Calculated results with some random noise added

zinc blende gallium(III) phosphide, interstitial Sn diffusion, neutral charge state by approximate DFT-r2SCAN → migration energy (E$_m$) for three-dimensional transport 1.21 eV
W [Im-3m], Cr migration by the vacancy mechanism, bcc, on W's site, paired with a vacancy of W by approximate DFT-r2SCAN (remark: The final single points moved r2SCAN's barrier by +0.25 eV, so it depends on the k-points, or on which electronic state a run finds) → migration energy (E$_m$) for three-dimensional transport 1.98 eV
tetragonal stannous oxide, interstitial Ag diffusion, 1+ charge state by approximate DFT-r2SCAN → 2D migration barrier in the (0 0 1) plane 0.19 eV
zinc blende cadmium telluride, interstitial Ge diffusion, 2+ charge state by approximate DFT-r2SCAN → migration energy (E$_m$) for three-dimensional transport 0.86 eV
monoclinic hafnia, interstitial Al diffusion, 3+ charge state by approximate DFT-r2SCAN → 2D migration barrier in the (1 0 0) plane 2.49 eV
anatase titania, interstitial Cl diffusion, 1- charge state by approximate DFT-r2SCAN → 2D migration barrier in the (0 0 1) plane 0.46 eV
monoclinic zirconium dioxide, interstitial Si diffusion, 4+ charge state by approximate DFT-r2SCAN → 2D migration barrier in the (1 0 0) plane 2.12 eV
diamond-cubic germanium, interstitial Au diffusion, 1+ charge state by approximate DFT-r2SCAN → migration energy (E$_m$) for three-dimensional transport 0.26 eV